V16PdPt3Se32 [#189] / ML-r2SCAN+rVV10 / modulus of elasticity in shear: 30 GPa
BaWO4 [I41/a] / ML-r2SCAN+rVV10 / modulus of elasticity in shear: 27 GPa
Sc5Ni2H6 [#139] / ML-DFT (r2SCAN) / modulus of elasticity in shear: 50 GPa
LaSnB [#63] / ML-DFT (r2SCAN) / modulus of elasticity in shear: 45 GPa
Ho2Zr9UIr4Rh2 [#160] / ML-DFT (r2SCAN) / modulus of elasticity in shear: 49 GPa
BaCaMgBi2 [R-3m] / ML-r2SCAN+rVV10 / modulus of elasticity in shear: 22 GPa
F8Fe8O21 [#1] / ML-r2SCAN+U / modulus of elasticity in shear: 35 GPa
Ca4ScZn [#123] / ML-DFT (r2SCAN) / modulus of elasticity in shear: 16 GPa
Rh11VO18 [#7] / ML-r2SCAN+U / modulus of elasticity in shear: 106 GPa
Ti12Zn2Ag3N4 [Fdd2] / ML-DFT (r2SCAN) / modulus of elasticity in shear: 80 GPa
MnZrSe4 [#12] / ML-r2SCAN+rVV10 / modulus of elasticity in shear: 18 GPa
Ra3Sb4O12 [I4/mmm] / ML-DFT (r2SCAN) / modulus of elasticity in shear: 85 GPa